formula & space group & case & method & result \\
\hline
CsYTe$_2$ (cesium yttrium telluride) & R-3m, no. 166 & at 300 K & ML-r2SCAN+rVV10 & isotopically pure lattice thermal conductivity 2.5 W/(m K) \\
ordered Si$_{1.5}$Ge$_{0.5}$S$_3$O & Fdd2, no. 43 & - & ML-r2SCAN & mean lattice thermal conductivity with one isotope of each element at 300 K by the Boltzmann equation in r2SCAN 1.9 W/(m K) \\